a-Zr0.8Hf0.12Lu0.08O1.96 by ML-r²SCAN with HSE06's shift (remark: a learned potential made the glass; this method failed a lab check) => predicted Tauc gap 5.1 eV
a-Si0.57Y0.23Al0.2O1.78 by ML-r²SCAN with HSE06's shift (remark: a learned potential made the glass; this method failed a lab check) => predicted Tauc gap 6.5 eV
amorphous Zr66Hf21La13 oxide by ML-r²SCAN with HSE06's shift (remark: a learned potential made the glass; this method failed a lab check) => predicted Tauc gap 5.2 eV
amorphous Ti82Na12P3Ba3 oxide by ML-r²SCAN with HSE06's shift (remark: a learned potential made the glass; this method failed a lab check) => predicted Tauc gap 4.1 eV
a-Al0.28Se0.72 by ML-r²SCAN with HSE06's shift (remark: a learned potential made the glass; this method failed a lab check) => predicted Tauc gap 1.9 eV
amorphous Fe40Hf39W11Zr10 oxide by ML-r²SCAN with HSE06's shift (remark: a learned potential made the glass; this method failed a lab check) => predicted Tauc gap 4.1 eV
a-La0.41B0.4Si0.19O1.6 by ML-r²SCAN with HSE06's shift (remark: a learned potential made the glass; this method failed a lab check) => predicted Tauc gap 6.3 eV
amorphous Ag55Te32Se13 by ML-r²SCAN with HSE06's shift (remark: a learned potential made the glass; this method failed a lab check) => predicted Tauc gap 0.9 eV